These calculated values have been blurred a little, so none is exact

| formula | space group | case | theory | remark | result |
|---|---|---|---|---|---|
| HfO2 | Pca21, No. 29 | H_i–La_Hf complex | approximate HSE06 | - | pair binding energy for La_Hf^{-1} + H_i^{+1} ⇌ (La_Hf-H_i)^{0} (positive if bound) 0.17 eV |
| β-Ga2O3 | C2/m | Li on Ga's site next to a vacancy of O | approximate HSE06 | - | pair binding energy for neutral pair from neutral constituents (positive if bound) 4.94 eV |
| monoclinic ZrO2 | P21/c | Ge on Zr's site next to Sc on Zr's site | approximate HSE06 | - | pair binding energy for Ge_Zr^{-2} + Sc_Zr^{-1} ⇌ (Ge_Zr-Sc_Zr)^{-3} (positive if bound) 0.35 eV |
| HfO4Zr | Pc, No. 7 | H_i–Ta_Hf complex, ordered alloy | approximate HSE06 | some electrons of Ta_Hf–H_i(-6) may be the host's own; Ta_Hf–H_i(-6) may not be converged; the host may rearrange around Ta_Hf–H_i(-6); Ta_Hf(-5) may not be converged | pair binding energy for Ta_Hf^{-5} + H_i^{-1} ⇌ (Ta_Hf-H_i)^{-6} (positive if bound) 0.08 eV |
| cubic diamond (C) | - | C_i–Sn_C complex | approximate HSE06 | Sn_C–C_i(+1) may not be converged | pair binding energy for Sn_C^{0} + C_i^{+1} ⇌ (Sn_C-C_i)^{+1} (positive if bound) 2.23 eV |
| wurtzite AlN | P63mc, No. 186 | H_i–Ge_Al complex | approximate HSE06 | - | pair binding energy for neutral pair from neutral constituents (positive if bound) 3.39 eV |
| diamond cubic Si | - | Fe_i–B_Si complex | approximate HSE06 | - | pair binding energy for B_Si^{-1} + Fe_i^{+1} ⇌ (B_Si-Fe_i)^{0} (positive if bound) 0.67 eV |